Estimates, from a fitted model

# ML-estimated band gap [eV]; ML-estimated thermal conductivity [W m⁻¹ K⁻¹]; ML-estimated melting point [K]
KLaO8Te2 3.48 2.30 1476
Ca3Lu4Nd2O12 5.31 1.86 2328
LiSi2P3 2.10 18.2 1459
Co7O24P6Rb4 3.77 2.55 1304
Ge3MgRb2Se8 2.15 0.68 870
Ce0.2Al0.8N 3.22 8.4 2429
Ca2CoIrO6 0.41 2.87 1519
Al0.1269B0.0081Ga0.365In0.5P 2.02 6.8 1316
K2PbBr6 2.24 0.478 700
Rh1.8Al0.2O3 1.47 12.1 1690
Al3PrS6 2.89 1.19 1483
Sn5Bi2Te5Se6 0.39 0.58 908
As1.99Mo0.01O4Zn 3.59 1.92 851
ordered AlP0.5As0.5 2.17 30.1 2114
Ag9As3Cu2S11 1.84 0.251 833
calcium titanium sulfide 0.78 1.00 1396